# Neural-network predictions for real and hypothetical materials (not simulated directly)

Calculations on P63/mmc AgAlO2(10-10) on Pna21 BiInO3(100) with ML-r²SCAN+rVV10 with HSE06 band edges yield a valence band discontinuity ΔEv (positive if higher in AgAlO2) of 0.34 eV.
Calculations on amorphous germanium-antimony-tellurium-selenium (10 at.% Ge, 6 at.% Sb, 50 at.% Te and 34 at.% Se) with ML-r²SCAN+D3 (remark: a learned potential made the glass) yield a formation energy per atom of 0.00 eV atom⁻¹.
Calculations on PdAg24Sn7 (Imm2) with ML-r²SCAN yield a shear modulus of elasticity of 25.8 GPa.
With ML-r²SCAN, we obtain for Cs2Zn5Si3Te8Se2S2(210) surface (C2) a surface energy σ of 0.29 J/m².
Calculations on Cu3Ga3Sn5P8S4 (C2) with ML-HSE yield an E_form of -0.34 eV atom⁻¹.
Calculations on LiInC(110) surface (F-43m) with ML-r²SCAN+rVV10 yield an IP of 3.74 eV.
With ML-r²SCAN with HSE06 band edges, we obtain for Cl on S's site in AgCu2PS4 (Pmn21) (in the growth that favours it most) (remark: further charges may be stable) a defect formation energy E^f for a mid-gap Fermi level of 1.36 eV.
With ML-r²SCAN, we obtain for HfPd5Te2 (I4/mmm) a bulk modulus B0 of 36.3 GPa.